According to ML-r2SCAN meta-GGA, amorphous Mo38Si37Al25 (remark: a learned potential made the glass) has an average coordination number of 11.2.
At the ML-r2SCAN meta-GGA level, Bi5W4Mn in P4/mmm shows a transport spin polarization of 0 %.
At the ML-r2SCAN meta-GGA level, MgZnHf2Se6 in C2/c shows a second-order elastic constant C13 of 34 GPa.
At the ML-GGA-PBEsol level, Ni3RuPt2 in C2/m shows a magnetic energy difference ΔE = E_other − E_FM (lowest-energy other order) of 0 meV per magnetic atom.
At the ML-r2SCAN+U level, YV(BSe3)2 in R32 shows a maximum atomic magnetic moment μ_max of 1.99 μ_B.
According to ML-r2SCAN meta-GGA, Pd5InTe in P4/mmm has a second-order elastic constant C13 of 124 GPa.
According to ML-r2SCAN meta-GGA, Y2ScAs2 in P4/mbm has an E_coh of 4.96 eV atom⁻¹.
At the ML-r2SCAN meta-GGA level, CdTa2O6 in P-31m shows a modulus of elasticity of 140 GPa.